Neural-network predictions for materials that may not exist (not first-principles results):

amorphous arsenic-antimony-selenium (25 at.% As, 16 at.% Sb and 59 at.% Se) / ML-r2SCAN+D3 (remark: a learned potential made the glass) / predicted band gap excluding tail states 1.58 eV
amorphous germanium-selenium (35 at.% Ge and 65 at.% Se) / ML-HSE06 (remark: a learned potential made the glass) / predicted band gap excluding tail states 2.14 eV
amorphous Mg63Sc30Si7 oxide / ML-HSE06 (remark: a learned potential made the glass) / predicted Eg including tail states 4.83 eV
amorphous silicon-arsenic-selenium (12 at.% Si, 40 at.% As and 48 at.% Se) / ML-HSE06 (remark: a learned potential made the glass) / predicted band gap excluding tail states 2.28 eV
amorphous Si18Se19Te63 / ML-HSE06 (remark: a learned potential made the glass) / predicted band gap excluding tail states 1.59 eV
amorphous silicon-antimony-selenium-sulfur (6 at.% Si, 15 at.% Sb, 70 at.% Se and 9 at.% S) / ML-r2SCAN+D3 (remark: a learned potential made the glass) / predicted band gap excluding tail states 1.36 eV
a-Si22Al9.5Ta6.5O37.2N24.8 / ML-r2SCAN (remark: a learned potential made the glass) / predicted Eg including tail states 2.59 eV
amorphous As54Al27Sc10Ta9 oxynitride with 6% N / ML-HSE06 (remark: a learned potential made the glass) / predicted Eg including tail states 4.38 eV
amorphous S74Mg21Y5 oxide / ML-HSE06 (remark: a learned potential made the glass) / predicted Eg including tail states 5.59 eV
amorphous silicon-antimony-selenium-sulfur (8 at.% Si, 13 at.% Sb, 67 at.% Se and 12 at.% S) / ML-r2SCAN+D3 (remark: a learned potential made the glass) / predicted band gap excluding tail states 1.45 eV
amorphous Ga11Ge3Se86 / ML-HSE06 (remark: a learned potential made the glass) / predicted band gap excluding tail states 1.96 eV
amorphous Si75Y17Ti8 oxynitride with 26% N / ML-HSE06 (remark: a learned potential made the glass) / predicted Eg including tail states 3.59 eV
amorphous germanium-selenium (47 at.% Ge and 53 at.% Se) / ML-HSE06 (remark: a learned potential made the glass) / predicted band gap excluding tail states 1.91 eV
amorphous gallium-arsenic-antimony-selenium (31 at.% Ga, 16 at.% As, 19 at.% Sb and 34 at.% Se) / ML-r2SCAN+D3 (remark: a learned potential made the glass) / predicted band gap excluding tail states 1.49 eV
a-Ga37.5Ca8.2O33.6N20.6 / ML-HSE06 (remark: a learned potential made the glass) / predicted Eg including tail states 3.16 eV
a-Si-Ta-Mg-O (cation ratio Si:Ta:Mg = 67:27:6) / ML-HSE06 (remark: a learned potential made the glass) / predicted Eg including tail states 5.02 eV
amorphous germanium-tellurium-selenium (42 at.% Ge, 7 at.% Te and 51 at.% Se) / ML-HSE06 (remark: a learned potential made the glass) / predicted band gap excluding tail states 1.87 eV
a-Si31.7Mg4.7Y2.7O38.4N22.5 / ML-HSE06 (remark: a learned potential made the glass) / predicted Eg including tail states 4.48 eV
a-Si-Al-Y-O (cation ratio Si:Al:Y = 54:25:21) / ML-HSE06 (remark: a learned potential made the glass) / predicted Eg including tail states 5.78 eV
amorphous Ge29Sb17Te28S26 / ML-r2SCAN+D3 (remark: a learned potential made the glass) / predicted band gap excluding tail states 1.24 eV
amorphous Sc-doped GeO2 (10 cation % Sc) / ML-r2SCAN (remark: a learned potential made the glass) / predicted Eg including tail states 3.69 eV
amorphous Y/Ti-doped SiO2 (14 cation % Y and 10 cation % Ti) / ML-HSE06 (remark: a learned potential made the glass) / predicted Eg including tail states 4.91 eV
a-Si29.8Sc4.4Y2.2O52.2N11.5 / ML-HSE06 (remark: a learned potential made the glass) / predicted Eg including tail states 4.70 eV
a-Al39.1La3.4O44.8N12.6 / ML-HSE06 (remark: a learned potential made the glass) / predicted Eg including tail states 4.14 eV